Estimated by a model fitted to DFT

We ran ML-predicted r2SCAN+rVV10 on P4/nmm BiOBr(001) on R-3m NaRhO2(10-14) and found that its interface separation energy is 0.5 J m-2.
When Zn (0001) in contact with Hf-ended SrHfO$_3$ (101) is calculated with ML-predicted r2SCAN+rVV10 (remark: this method failed a lab check: a work of adhesion's change between two substrates), the work of interfacial separation per unit area is 0.8 J m-2.
When Pu2C3-type Y$_2$C$_3$ (110) on β-ZrMo$_2$O$_8$ (001) is calculated with ML-predicted r2SCAN+rVV10 (remark: this method failed a lab check: work of separation), the interface separation energy is 2.9 J m-2.
We ran ML-predicted r2SCAN+rVV10 on hexagonal SrPd$_5$ (10$\bar{1}$0) on orthorhombic BaMgF$_4$ (010) (remark: this method failed a lab check: work of separation) and found that its interface separation energy is 0.6 J m-2.
When monoclinic CoGe (110) on orthorhombic ScSi (001) is calculated with ML-predicted r2SCAN+rVV10, the interface separation energy is 3 J m-2.
We ran ML-predicted r2SCAN+rVV10 on cubic Ge (110) on tetragonal BaSrTi$_2$O$_6$ (110) [perovskite (100)] and found that its interface separation energy is 0.8 J m-2.
We ran ML-predicted r2SCAN+rVV10 on LiCoO2(10-14) with an InGaAs2(112) [zincblende (110)] overlayer and found that its interface separation energy is 0.9 J m-2.
When body-centered cubic Nb (110) on tetragonal PtS (100) is calculated with ML-predicted r2SCAN+rVV10 (remark: this method failed a lab check: work of separation), the interface separation energy is 3.2 J m-2.
We ran ML-predicted r2SCAN+rVV10 on tetragonal Ti$_2$N (111) on rhombohedral Pt$_3$Te$_4$ (0001) and found that its interface separation energy is 2.2 J m-2.
When face-centered cubic Au (111) on rhombohedral BaTiF$_6$ (01$\bar{1}$2) is calculated with ML-predicted r2SCAN+rVV10 (remark: this method failed a lab check: work of separation), the interface separation energy is 0.3 J m-2.
When 3C-Ag (110) on orthorhombic PtSi (101) is calculated with ML-predicted r2SCAN+rVV10, the interface separation energy is 2.4 J m-2.
We ran ML-predicted r2SCAN+rVV10 on tetragonal Nb$_4$O$_5$ (101) on trigonal HfTe$_2$ (0001) and found that its interface separation energy is 1.1 J m-2.